glassy Si–Se (31 at.% Si and 69 at.% Se) / ML-r2SCAN+rVV10 (remark: a learned potential made the glass) / elastic modulus: 12.2 GPa
amorphous Fe89Al11 / ML-r2SCAN (remark: a learned potential made the glass; the modulus is about 15% above a fully relaxed glass's) / elastic modulus: 145 GPa
glassy Fe–Ge–B–C (55 at.% Fe, 3 at.% Ge, 37 at.% B and 5 at.% C) / ML-r2SCAN (remark: a learned potential made the glass; the modulus is about 15% above a fully relaxed glass's) / elastic modulus: 219 GPa
glassy HfBOx (Hf:B = 56:44) / ML-r2SCAN+rVV10 (remark: a learned potential made the glass) / elastic modulus: 108 GPa
glassy InSiBOx (In:Si:B = 73:17:10) / ML-r2SCAN+rVV10 (remark: a learned potential made the glass) / elastic modulus: 95 GPa
amorphous La81Hf19 oxide / ML-r2SCAN+rVV10 (remark: a learned potential made the glass) / elastic modulus: 86 GPa
glassy ZnMgSiOx (Zn:Mg:Si = 78:15:7) / ML-r2SCAN+rVV10 (remark: a learned potential made the glass) / elastic modulus: 92 GPa
glassy SnGeBOx (Sn:Ge:B = 74:15:11) / ML-r2SCAN+rVV10 (remark: a learned potential made the glass) / elastic modulus: 110 GPa
glassy NbSiOx (Nb:Si = 75:25) / ML-r2SCAN+rVV10 (remark: a learned potential made the glass) / elastic modulus: 61 GPa
amorphous Co70Ag16Ge14 / ML-r2SCAN (remark: a learned potential made the glass; the modulus is about 15% above a fully relaxed glass's) / elastic modulus: 109 GPa
glassy Al-Ti-Ca-O-N (cation ratio Al:Ti:Ca = 83:12:5, N/(N+O) = 0.12) / ML-r2SCAN+rVV10 (remark: a learned potential made the glass) / elastic modulus: 156 GPa
glassy TaAlOx (Ta:Al = 78:22) / ML-r2SCAN+rVV10 (remark: a learned potential made the glass) / elastic modulus: 94 GPa
glassy AlZrSiOx (Al:Zr:Si = 37:36:27) / ML-r2SCAN+rVV10 (remark: a learned potential made the glass) / elastic modulus: 114 GPa
glassy Al-Hf-O-N (cation ratio Al:Hf = 75:25, N/(N+O) = 0.22) / ML-r2SCAN+rVV10 (remark: a learned potential made the glass) / elastic modulus: 168 GPa
glassy Ge–Sb–Se–S (34 at.% Ge, 13 at.% Sb, 15 at.% Se and 38 at.% S) / ML-r2SCAN+rVV10 (remark: a learned potential made the glass) / elastic modulus: 26.4 GPa
glassy Ge–Si–Se–S (31 at.% Ge, 14 at.% Si, 15 at.% Se and 40 at.% S) / ML-r2SCAN+rVV10 (remark: a learned potential made the glass) / elastic modulus: 23.7 GPa
amorphous Al80La20 oxynitride with 20% N / ML-r2SCAN+rVV10 (remark: a learned potential made the glass) / elastic modulus: 133 GPa
glassy Si-Ca-O-N (cation ratio Si:Ca = 81:19, N/(N+O) = 0.5) / ML-r2SCAN+rVV10 (remark: a learned potential made the glass) / elastic modulus: 133 GPa
glassy Al-Y-O-N (cation ratio Al:Y = 62:38, N/(N+O) = 0.27) / ML-r2SCAN+rVV10 (remark: a learned potential made the glass) / elastic modulus: 136 GPa
glassy Ge–As–Te (21 at.% Ge, 46 at.% As and 33 at.% Te) / ML-r2SCAN+rVV10 (remark: a learned potential made the glass) / elastic modulus: 25.9 GPa
glassy AlTiLaZrOx (Al:Ti:La:Zr = 32:25:25:18) / ML-r2SCAN+rVV10 (remark: a learned potential made the glass) / elastic modulus: 112 GPa
glassy In–Pd–H (48 at.% In, 25 at.% Pd and 27 at.% H, mass density 2.561 g cm⁻³) / ML-r2SCAN+rVV10 (remark: a learned potential made the glass) / elastic modulus: 92 GPa
glassy AlZrSiOx (Al:Zr:Si = 56:41:3) / ML-r2SCAN+rVV10 (remark: a learned potential made the glass) / elastic modulus: 144 GPa
amorphous Se51Zn39Ga10 oxide / ML-r2SCAN+rVV10 (remark: a learned potential made the glass) / elastic modulus: 50.5 GPa
amorphous Y66B19S15 oxide / ML-r2SCAN+rVV10 (remark: a learned potential made the glass) / elastic modulus: 94 GPa
amorphous Ge13Ta26Se51Sb10 / ML-r2SCAN+rVV10 (remark: a learned potential made the glass) / elastic modulus: 41.5 GPa
amorphous Zn64Al25Hf11 oxide / ML-r2SCAN+rVV10 (remark: a learned potential made the glass) / elastic modulus: 107 GPa
amorphous B39C34Si27 at 2.679 g/cm³ / ML-r2SCAN+rVV10 (remark: a learned potential made the glass) / elastic modulus: 292 GPa
glassy Ba-Si-Sr-O-N (cation ratio Ba:Si:Sr = 50:45:5, N/(N+O) = 0.35) / ML-r2SCAN+rVV10 (remark: a learned potential made the glass) / elastic modulus: 60 GPa
glassy TaCaOx (Ta:Ca = 95:5) / ML-r2SCAN+rVV10 (remark: a learned potential made the glass) / elastic modulus: 90 GPa
glassy ZnWGaOx (Zn:W:Ga = 44:38:18) / ML-r2SCAN+rVV10 (remark: a learned potential made the glass) / elastic modulus: 54 GPa
amorphous Hf49Zr34Y17 oxynitride with 31% N / ML-r2SCAN+rVV10 (remark: a learned potential made the glass) / elastic modulus: 146 GPa